This document contains no calculations or measurements, only machine-learned estimates of what each named method would give. Some random noise has been added.

Question: For a Hf-for-Y substitution paired with a Sb-for-O substitution (HfY–SbO) in cubic Y2O3 (#206), what is the complex binding energy for neutral pair from neutral constituents (energy cost of separating the pair) in ML-estimated HSE? Answer: 2.3 eV.
The value we adopt for the ML-estimated r²SCAN+rVV10 film-substrate work of separation (including relaxation, with the impurity remaining on the surface where it is more stable) of Pd (001) bonded to TiO2 (110) (rutile structure) with S at 9.1 atoms per nm² in between (remark: this method failed a lab check: a work of adhesion's change between two substrates) is 0.49 J m⁻².
Within ML-estimated r²SCAN, the interface segregation energy (lowest-energy interface site minus semiconductor bulk site) for the YGa6/SiGe (001) interface with the Co_i defect (remark: an idealized interface) comes to -1.39 eV.
With exchange and correlation described by ML-estimated HSE, the binding energy (positive if they attract) (between neutral defects) for a complex of a zirconium interstitial defect and a carbon interstitial defect (Zr$_\text{i}$–C$_\text{i}$) in zinc blende Si$_{0.5}$Ge$_{0.5}$ (ordered alloy phase) is 1.7 eV.
The value we adopt for the ML-estimated HSE binding energy Eb (> 0 is attractive) for neutral pair from neutral constituents of the complex formed by a Se monovacancy and As substituting for Zn (VSe–AsZn) in zinc blende ZnSe (F-43m, No. 216) is about 2.7 eV.
With ML-estimated HSE, the binding energy Eb for neutral defects (positive = bound) for a defect pair of Re replacing Mg and Li at an interstitial site in MgO is about 1.4 eV.
When an interface between HfH2 (relaxed from COD 2310961) and Si (001) containing substitutional B (remark: an idealized interface) is treated with ML-estimated r²SCAN, the dopant segregation energy (best interface site relative to the semiconductor interior, negative if the interface is preferred) is about -1.2 eV.
